Values estimated by a neural network for known or invented materials

Ba₂GaNbO₆ (barium gallium niobium oxide) [Fm3̄m, #225], Y_Ba center by ML-DD-RSH-CAM (remark: further charges may be stable) => trap level Et − Ev (+/0) 4.72 eV
SiC [P6₃mc, #186], Au_C center by ML-HSE (remark: further charges may be stable) => trap level Et − Ev (+/0) 1.73 eV
AlGaCuLiS₄ [I4̄, #82], V_Ga center by ML-r²SCAN+rVV10 with HSE06 band edges (remark: further charges may be stable) => trap level Et − Ev (+/0) 0.50 eV
AgZn2InS4 [I-42m], In vacancy by ML-r²SCAN with HSE06 band edges (remark: further charges may be stable) => trap level Et − Ev (+/0) 0.73 eV
Ca₃MgTi₂O₈ (calcium magnesium titanium oxide) [P3̄c1, #165], Oᵢ center by ML-HSE (remark: further charges may be stable) => trap level Et − Ev (+/0) 0.93 eV
xenotime ErPO₄, C_O center by ML-HSE (remark: further charges may be stable; 4f levels left out) => trap level Et − Ev (+/0) 2.43 eV
Y₆MoO₁₂ (yttrium molybdenum oxide) [R3̄, #148], Hᵢ center by ML-DD-RSH-CAM (remark: further charges may be stable) => trap level Et − Ev (+/0) 3.32 eV
ScCuBaTe₂Se [Cmcm, #63], Mn_Te center by ML-DD-RSH-CAM (remark: further charges may be stable) => trap level Et − Ev (+/0) 0.61 eV
X1 phase Y₂SiO₅, F_O center by ML-r²SCAN with HSE06 band edges (remark: further charges may be stable) => trap level Et − Ev (+/0) 5.66 eV
fischesserite AuAg3Se2, samarium dopant on a silver site by ML-HSE (remark: further charges may be stable; 4f levels left out) => trap level Et − Ev (+/0) 0.87 eV
Li₂MgSi (lithium magnesium silicide) [P4̄3m, #215], P_Si center by ML-HSE (remark: further charges may be stable) => trap level Et − Ev (+/0) 0.47 eV
PuNaSeS [P1, #1], V_S center by ML-HSE (remark: further charges may be stable) => trap level Et − Ev (+/0) 1.43 eV
MgV2O6 [C2/m], Mo on V's site by ML-HSE (remark: further charges may be stable) => trap level Et − Ev (+/0) 3.20 eV
Ga7AlAs8 [F-43m], Te on As's site by ML-r²SCAN with HSE06 band edges (remark: further charges may be stable) => trap level Et − Ev (+/0) 1.48 eV
Ni3GeO5 [R-3m], Ni on Ge's site by ML-r²SCAN with HSE06 band edges (remark: further charges may be stable) => trap level Et − Ev (+/0) 0.56 eV
BaS₃ (barium sulfide) [P4̄2₁m, #113], Cl_S center by ML-HSE (remark: further charges may be stable) => trap level Et − Ev (+/0) 0.58 eV
La₄N₂S₃ [C2/c, #15], V_S center by ML-r²SCAN+rVV10 with HSE06 band edges (remark: further charges may be stable) => trap level Et − Ev (+/0) 2.42 eV
Sr₃SnSe₄ (strontium tin selenide) [Pmm2, #25], Se_Sn center by ML-DD-RSH-CAM (remark: further charges may be stable) => trap level Et − Ev (+/0) 0.15 eV
Zn₃TeS₂ [Pmn2₁, #31], Al_Zn center by ML-r²SCAN+rVV10 with HSE06 band edges (remark: further charges may be stable) => trap level Et − Ev (+/0) 2.53 eV
Y₂GeO₅ [C2/c, #15], V_O center by ML-HSE (remark: further charges may be stable) => trap level Et − Ev (+/0) 2.95 eV
HgCu₂SiSe₂S₂ [Fmm2, #42], I_Se center by ML-HSE (remark: further charges may be stable) => trap level Et − Ev (+/0) 1.26 eV
tetragonal InKRb₂F₆, V_F center by ML-DD-RSH-CAM (remark: further charges may be stable) => trap level Et − Ev (+/0) 8.64 eV
BiScB₂O₆ [R3̄, #148], Pt_Sc center by ML-r²SCAN with HSE06 band edges (remark: further charges may be stable) => trap level Et − Ev (+/0) 2.15 eV
SiP2O7 [P63/m], Nb on Si's site by ML-HSE (remark: further charges may be stable) => trap level Et − Ev (+/0) 3.80 eV
ordered ZnSe₀.₅S₀.₅ [P4̄m2, #115], Al_Zn center by ML-r²SCAN with HSE06 band edges (remark: further charges may be stable) => trap level Et − Ev (+/0) 2.72 eV
In₃AsP₂ [Cc, #9], S_P center by ML-DD-RSH-CAM (remark: further charges may be stable) => trap level Et − Ev (+/0) 1.10 eV
CaN₆ [Fddd, #70], Hᵢ center by ML-r²SCAN with HSE06 band edges (remark: further charges may be stable) => trap level Et − Ev (+/0) 2.21 eV
LiRbCsPO₄ [Pnma, #62], Csᵢ center by ML-HSE (remark: further charges may be stable) => trap level Et − Ev (+/0) 5.85 eV
Mg₄Al₆MoO₁₆ (magnesium aluminum molybdenum oxide) [I4̄3m, #217], Al_Mg center by ML-HSE (remark: further charges may be stable) => trap level Et − Ev (+/0) 4.55 eV
CuAl3As2Se2 [P-4m2], substitutional Pr on the Cu site by ML-r²SCAN with HSE06 band edges (remark: further charges may be stable; 4f levels left out) => trap level Et − Ev (+/0) 1.58 eV
TiPbO₄ (titanium lead oxide) [I4₁md, #109], Hᵢ center by ML-r²SCAN with HSE06 band edges (remark: further charges may be stable) => trap level Et − Ev (+/0) 2.38 eV
InSr₂AsN₄ [Pmn2₁, #31], In_N center by ML-HSE (remark: further charges may be stable) => trap level Et − Ev (+/0) 1.56 eV